These calculated values have been blurred a little, so none is exact

We ran approximate DFT-HSE06 on La on Hf's site next to Nb on Hf's site in monoclinic HfO2 (space group P21/c) and found that its Eb (energy released on pairing) for La_Hf[-1] + Nb_Hf[0] -> (La_Hf–Nb_Hf)[-1] is -0.2 eV.
When C on O's site next to Zr on Al's site in alpha-Al2O3 (space group R-3c) is calculated with approximate DFT-HSE06 (remark: C_O–Zr_Al(-2) is lower with its parts further apart; C_O–Zr_Al(-2) has rearranged away from the named sites; the host may rearrange around C_O–Zr_Al(-2)), the Eb (energy released on pairing) for C_O[-2] + Zr_Al[0] -> (C_O–Zr_Al)[-2] is 0.7 eV.
We ran approximate DFT-HSE06 on a C_B-C_B pair in h-boron nitride (space group P63/mmc) and found that its Eb (energy released on pairing) for neutral pair from neutral constituents is -0.03 eV.
When a Bi_Si-O_i pair in diamond cubic silicon is calculated with approximate DFT-HSE06, the Eb (energy released on pairing) for Bi_Si[+1] + O_i[0] -> (Bi_Si–O_i)[+1] is -0.05 eV.